Machine-learning estimates, not calculations

ML-predicted DFT-HSE06 gives a Li<sub>Al</sub>-Co<sub>i</sub> pair in α-aluminum oxide (space group #167) a binding energy for E<sub>F</sub> at the VBM (positive means attraction) of 0.64 eV.
ML-DFT-HSE06 predicts that a Na<sub>Hf</sub>-K<sub>i</sub> pair in hafnia (space group #29) has a binding energy for neutral pair from neutral constituents (positive means attraction) of 5.7 eV.
estimated DFT-HSE06 gives a Cu<sub>Zr</sub>-Nb<sub>Zr</sub> pair in monoclinic zirconium dioxide (remark: shallow levels aren't counted) a (1-/2-) thermodynamic transition level above the valence band edge of 2.79 eV.
ML-DFT-HSE06 gives an Al<sub>C</sub>-Li<sub>i</sub> pair in carbon (space group #227) a binding energy for Al<sub>C</sub><sup>0</sup> + Li<sub>i</sub><sup>1+</sup> ⇌ (Al<sub>C</sub>-Li<sub>i</sub>)<sup>1+</sup> (positive means attraction) of 1.33 eV.
ML-estimated DFT-HSE06 gives a Sc<sub>Sn</sub>-Y<sub>Sn</sub> pair in alpha-stannous oxide (space group #129) a binding energy for E<sub>F</sub> at the CBM (positive means attraction) of 0.32 eV.
estimated DFT-HSE06 gives a Na<sub>Si</sub>-V<sub>Si</sub> pair in beta-silicon nitride (space group #176) (remark: shallow levels aren't counted) a (2-/3-) thermodynamic transition level above the valence band edge of 2.53 eV.
surrogate DFT-HSE06 gives a Ti<sub>Mo</sub>-Zr<sub>Mo</sub> pair in molybdenite (molybdenum disulphide) (space group #194) a binding energy for neutral pair from neutral constituents (positive means attraction) of 0.3 eV.
ML-DFT-r2SCAN gives F migration by the interstitial mechanism in Y2O3 (space group Ia-3) (bixbyite, charge +1) a migration barrier of 1.91 eV.